Surrogate-model predictions

According to ML-predicted r2SCAN+rVV10, tetragonal Ba2SnO4 (001) covered by cubic TiIr3 (110) (remark: this method failed a lab check: work of separation) has a work of separation of 1.09 J m⁻². According to ML-predicted r2SCAN+rVV10, tetragonal Ba2SnO4 (001) covered by hexagonal AlB2 (10-12) (remark: this method failed a lab check: work of separation) has a work of separation of 1.57 J m⁻². According to ML-predicted r2SCAN+rVV10, cubic KZnF3 (100) covered by perovskite KMgH3 (100) has a work of separation of 1.05 J m⁻². At the ML-predicted r2SCAN+rVV10 level, Pm-3m LaZn(110) on Fd-3m Si(110) (remark: this method failed a lab check: work of separation) shows a work of separation of 2.81 J m⁻². According to ML-predicted r2SCAN+rVV10, I4/m Nb5Se4(100) on P6/mmm YB2(10-11) has a work of separation of 1.3 J m⁻². At the ML-predicted r2SCAN+rVV10 level, an Ir (001)/orthorhombic perovskite-type LaScO3 (100) stack (remark: this method failed a lab check: a work of adhesion's change between two substrates) shows a work of separation of 2.09 J m⁻². According to ML-predicted r2SCAN+rVV10, tetragonal AgYTe2 (001) covered by hexagonal Nb3Te4 (10-10) (remark: this method failed a lab check: work of separation) has a work of separation of 0.68 J m⁻². According to ML-predicted r2SCAN+rVV10, hexagonal MgTe (11-20) covered by tetragonal SrMoO4 (001) has a work of separation of 0.71 J m⁻². At the ML-predicted r2SCAN+rVV10 level, orthorhombic YCuS2 (100) covered by tetragonal YSi2 (103) (remark: this method failed a lab check: work of separation) shows a work of separation of 0.86 J m⁻². At the ML-predicted r2SCAN+rVV10 level, orthorhombic SrGd2O4 (100) covered by InSe (0001) [P63/mmc] shows a work of separation of 0.33 J m⁻². According to ML-predicted r2SCAN+rVV10, tetragonal BaTe3 (101) covered by tetragonal CoPt (101) (remark: this method failed a lab check: work of separation) has a work of separation of 1.68 J m⁻². According to ML-predicted r2SCAN+rVV10, B2 VTc (100) covered by tetragonal Ni3P (100) has a work of separation of 5.31 J m⁻². According to ML-predicted r2SCAN+rVV10, hexagonal Co (10-10) covered by oP10-CrB4 (100) has a work of separation of 4.98 J m⁻². According to ML-predicted r2SCAN+rVV10, cubic ScPt3 (100) covered by TiSi2 (010) [Cmcm] has a work of separation of 4.32 J m⁻². According to ML-predicted r2SCAN+rVV10, 413 MAX phase AlTi4N3 (0001) covered by hexagonal Mg (10-11) has a work of separation of 2.77 J m⁻². At the ML-predicted r2SCAN+rVV10 level, L21 Co2FeAl (110) covered by hexagonal MnAs (10-10) shows a work of separation of 2.37 J m⁻². At the ML-predicted r2SCAN+rVV10 level, orthorhombic ZrGe2 (010) covered by tetragonal VNi3 (001) shows a work of separation of 3.9 J m⁻². At the ML-predicted r2SCAN+rVV10 level, cubic ScS (100) covered by bcc Cr (100) shows a work of separation of 1.51 J m⁻². At the ML-predicted r2SCAN+rVV10 level, P63/mmc Tc(10-11) on R-3m B13C2(0001) shows a work of separation of 5.17 J m⁻². At the ML-predicted r2SCAN+rVV10 level, WC-type ZrTe (10-10) covered by tetragonal CoPt (101) shows a work of separation of 1.43 J m⁻². According to ML-predicted r2SCAN+rVV10, hexagonal Sm (0001) covered by tetragonal Mn2Au (001) has a work of separation of 2.63 J m⁻². According to ML-predicted r2SCAN+rVV10, trigonal Ti6O (0001) covered by hexagonal Ta2AlC (0001) has a work of separation of 5.6 J m⁻². According to ML-predicted r2SCAN+rVV10, sulvanite-type Cu3VSe4 (100) covered by cubic ZrMo2 (100) (remark: this method failed a lab check: work of separation) has a work of separation of 2.88 J m⁻². According to ML-predicted r2SCAN+rVV10, tetragonal Ga2Te5 (121) covered by orthorhombic ScGe (111) (remark: this method failed a lab check: work of separation) has a work of separation of 1.09 J m⁻². At the ML-predicted r2SCAN+rVV10 level, orthorhombic YGe (111) covered by tetragonal Ti5Se4 (110) shows a work of separation of 1.08 J m⁻². According to ML-predicted r2SCAN+rVV10, hexagonal Ru (10-10) covered by cubic Mo3Ga (111) has a work of separation of 5.12 J m⁻². According to ML-predicted r2SCAN+rVV10, cubic CdS (110) covered by C-type Pr2O3 (110) has a work of separation of 1.19 J m⁻². At the ML-predicted r2SCAN+rVV10 level, cubic CoSi2 (111) covered by L12 NbIr3 (111) shows a work of separation of 4.31 J m⁻². At the ML-predicted r2SCAN+rVV10 level, Pm-3m ScAl3(110) on Fm-3m Ca(100) shows a work of separation of 1.83 J m⁻². At the ML-predicted r2SCAN+rVV10 level, tetragonal AgGaS2 (101) covered by tetragonal LaOBr (001) shows a work of separation of 0.23 J m⁻². At the ML-predicted r2SCAN+rVV10 level, an Ag (001)/B-terminated rhenium diboride-type ReB2 (0001) stack (remark: this method has passed no lab check, and failed one on pairs that react) shows a work of separation of 1.79 J m⁻². At the ML-predicted r2SCAN+rVV10 level, C15 YRh2 (100) covered by cubic PdCu3 (100) shows a work of separation of 3.57 J m⁻².